ML-r2SCAN+U gives BeNiGeO4 (space group P4122) a magnetic polarization J of 0.002 T.
ML-r²SCAN gives BaCa(CO3)2 (space group P321) (at 300 K) a median v_g (heat carriers) of 2.54 km/s.
ML-r²SCAN gives YGaO3 (space group #62) a VB1–VB2 splitting of 0.001 eV.
ML-r2SCANh gives Au8Cu7InAl16S32 (space group Cm) a calculated density of 4.62 g/cc.